V2Se3 [C2/c] by ML-DFT-PBEsol => modulus of rigidity 49 GPa